# Predictions of a model fitted to DFT for possibly hypothetical materials (not simulated directly)

Calculations on the (1 1 6) face of Mg2ScGe2 (I4/mmm) with ML-r²SCAN yield a surface energy of 0.7 J/m2.
Calculations on the (2 0 5) face of Ni8Zn5Nb2Y5 (C2/m) with ML-r²SCAN yield a work function of 3.6 eV.